Values estimated by a neural network for possibly hypothetical materials.

Within ML-r2SCAN+U and HSE06, CaMgNiF6 (space group P-31c) is found to have an electronic part of the relative permittivity (ε$_{el}$) of 2.1. CuMg9O10 (space group P-1) was studied in ML-r2SCAN+U and HSE06, where its electronic part of the relative permittivity (ε$_{el}$) equals 3.1. GaNbO$_3$ (space group R$\bar{3}$) was studied in ML-r²SCAN, where its electronic part of the relative permittivity (ε$_{el}$) equals 6.4. Within ML-r²SCAN, Cd$_2$InAsSe$_2$ (space group P3m1) is found to have an optical dielectric constant calculated with r2SCAN of 8. Within ML-r²SCAN, Rb$_3$AgGe$_4$ (space group Pmmn) is found to have an optical dielectric constant calculated with r2SCAN of 7.6. Within ML-r2SCAN and r2SCAN+rVV10, RbNa3Li12Ti4S16 (space group P31c) is found to have an electronic part of the relative permittivity (ε$_{el}$) of 4.1. Within ML-HSE, SrCa$_2$WO$_6$ (space group R$\bar{3}$) is found to have an electronic part of the relative permittivity (ε$_{el}$) of 3.6. Within ML-r²SCAN, MgAlBO$_4$ (space group P1) is found to have an electronic part of the relative permittivity (ε$_{el}$) of 2.7.